At the ML-r2SCAN meta-GGA level, crystalline HfAlC2 on an a-Al2O3 substrate, interfacial oxygen 4.5 nm⁻² (remark: a learned potential made the glass; this method failed a lab check) shows an effective work function of 3.78 eV.

According to ML-r2SCAN+rVV10, B2O3 (01−11) with a Na (110) overlayer (remark: this method failed a lab check) has a work of separation of 0.27 J/m².

According to ML-r2SCAN with HSE06 band edges, the Ge_{As} defect in RhAs2 (space group P21/c) (in the growth regime where the defect forms most readily) (remark: further charges may be stable) has a formation energy with Fermi level in mid gap of 0.29 eV.

At the ML-r2SCAN meta-GGA level, AlZn28Ag3At7Pt7 (space group Fm-3m) shows a formation energy of -0.26 eV/atom.

According to ML-RPBE, Pd4CuSe8(100) surface (space group F-43m) has an adsorption energy of H by RPBE of 0.09 eV.

At the ML-HSE06 hybrid DFT level, Na3MoPNO9 (space group C2/c) shows an electronic permittivity of 2.60.

At the ML-r2SCAN meta-GGA level, the (11-21) surface of Ba3SrGe2 (space group P-62m) shows a surface energy of 0.52 J/m2.

At the ML-r2SCAN+rVV10 with HSE06 band edges level, P21/m HfS3(001) on I-42d CuGaSe2(110) shows a valence offset (film less substrate) of -1.13 eV.

According to an ML model of the study of adsorption in HSE06+D4 (starting from r2SCAN's structures), Ru3LaB2(10-10) surface (space group P6/mmm) has an adsorption energy of OH by HSE06+D4 of -1.71 eV.

At the ML-r2SCAN, from the Fermi surface level, Nb4C3N (space group R-3m) shows a mean plasma frequency of 6.31 eV.

At the ML-r2SCAN with HSE06 band edges level, a vanadium substitutional on B in Li4B2O5 (space group Pca21) (remark: further charges may be stable) shows a transition level above valence band (+1/0) of 3.09 eV.

At the ML-r2SCAN with HSE06 band edges level, the Cl_{O} defect in InSeO4H (space group P-1) (remark: further charges may be stable) shows a transition level above valence band (+1/0) of 3.11 eV.

According to ML-r2SCAN+rVV10, Fm-3m BaF2(111) on Im-3m W(110) (remark: this method failed a lab check) has a work of separation of 0.95 J/m².

At the ML-r2SCAN meta-GGA level, PdSn3 on AlGaN2(10-10) shows an interface energy of 1.59 J/m².

According to ML-r2SCAN with HSE06's shift, non-crystalline Zn0.64Pb0.36O (remark: a learned potential made the glass; this method failed a lab check) has an estimated Tauc gap of 2.56 eV.

At the ML-r2SCAN+rVV10 level, Ba4AlSb4 (space group P42/nmc) shows a bulk modulus of 32.9 GPa.